Estimates for ideal, clean interfaces

Fm-3m Al(111) on Cmcm SnSe(010) was studied in surrogate r2SCAN+rVV10 (remark: this method failed a lab check: work of separation), where its W_sep equals 0.65 J m⁻².
Within surrogate r2SCAN+rVV10, P6422 TaSi2(0001) on F-43m ZnSe(111)A (remark: this method failed a lab check: work of separation) is found to have a W_sep of 1.18 J m⁻².
the HoAuSn (110)/SrHfO3 (001) interface was studied in surrogate r2SCAN+rVV10, where its W_sep equals 1.69 J m⁻².
Within surrogate r2SCAN+rVV10, the CaPtO3 (010)/Ca2PI (0001) interface is found to have a W_sep of 1.83 J m⁻².
Within surrogate r2SCAN+rVV10, a film of Ca (001) on lithium niobate-structured LiTaO3 (10−10) (remark: this method failed a lab check: a work of adhesion's change between two substrates) is found to have a W_sep of 1.4 J m⁻².
Within surrogate r2SCAN+rVV10, the tetragonal MoO2 (100)/CoSi2 (110) interface is found to have a W_sep of 1.9 J m⁻².
Within surrogate r2SCAN+rVV10, the ZrN (100)/Si (110) interface (remark: this method failed a lab check: work of separation) is found to have a W_sep of 2.06 J m⁻².
Fm-3m Al(110) on P4/mcc NbTe4(100) was studied in surrogate r2SCAN+rVV10, where its W_sep equals 0.75 J m⁻².